Surrogate-model predictions

| compound | space group | system | functional | remark | result |
|---|---|---|---|---|---|
| rutile TiO2 | P42/mnm | complex of P substituting for O and the Cl_i defect at nearest-neighbour separation | ML-estimated HSE06 | shallow levels aren't counted | E(0/-1) − E_VBM 2.36 eV |
| fluorite CaF2 | - | Nb on Ca's site next to O on F's site | estimated HSE06 | - | binding energy at E_F = mid-gap 1.62 eV |
| tetragonal SrTiO3 | I4/mcm | Si_Ti-Y_Sr pair | ML-HSE06 | - | energy gain upon Si_Ti(0) + Y_Sr(+1) → Si_Ti–Y_Sr(+1) -0.11 eV |
| HfZrO4 | Pc | Cu on Hf's site next to Ta on Hf's site, an ordered alloy | surrogate HSE06 | - | complex binding energy, Cu_Hf(-3) + Ta_Hf(+1) → Cu_Hf–Ta_Hf(-2) 0.72 eV |